Read every value below as a machine-learned estimate of what the stated method would give, not as a calculation or measurement. Some random noise has been added.

Note on the Mn_i defect at the interface between zirconium disilicide and germanium (110) (remark: an idealized interface): dopant segregation energy (best interface site relative to the semiconductor interior, negative if the interface is preferred) with surrogate r2SCAN is -4.3 eV.
The surrogate r2SCAN number for the interfacial segregation energy of substitutional P located at the SiGe (001)/antimony boundary (remark: an idealized interface) is about -0.7 eV.
Result for a film of palladium (111) on potassium tantalate (110) with an amount of O equivalent to 1/3 ML at the interface (remark: this method failed a lab check: a work of adhesion's change between two substrates), surrogate r²SCAN+rVV10 level, relaxed work of separation (impurity left on the energetically preferred surface): 1.0 J/m^2.
Evaluating the total binding energy (fully separated minus clustered, neutral charge states throughout) for the dopant-decorated vacancy TeSnV in diamond-cubic Ge (Fd-3m) with surrogate HSE06 gives 2.9 eV.
Going by surrogate r2SCAN, the relaxed separation work (lower of the values for leaving the impurity on the film or on the substrate) for a film of ruthenium (0001) on lithium tantalate (101̄0) with 1/4 ML of C at the interface (remark: not checked against measurements) should be 0.5 J/m^2.
In surrogate HSE06, the binding energy (neutral pair from neutral constituents, positive if bound) associated with an As-on-O substitution adjacent to a Sn-on-La substitution in A-La2O3 is 3.7 eV.
Q: What is the surrogate HSE06 pairing energy (neutral defects, energy released on pairing) for a vacancy of Zr next to vanadium on Si's site in ZrSiO4 (I41/amd)? A: 4.7 eV.
The entry for the complex formed when interstitial Li joins a vacant site bordered by three P in substitutional positions in diamond cubic Si (Fd-3m) (remark: all defects neutral) records the surrogate HSE06 stepwise interstitial binding energy as 2.7 eV.
For the Pt₃Sn (111)/indium tantalate (010) interface with 2.0 atoms/nm² of F (remark: this method failed a lab check: a work of adhesion's change between two substrates), the work of separation after relaxation at the surrogate r²SCAN+rVV10 level of theory is 1.37 J/m^2.
The segregation energy (dopant energy at the best interface site minus that inside the semiconductor) obtained with surrogate r2SCAN for an interface between amorphous Mg₀.₈Al₀.₂O₁.₁ and silicon (001) containing interstitial Mn (remark: an idealized interface; a learned potential made the glass) is 0.5 eV.
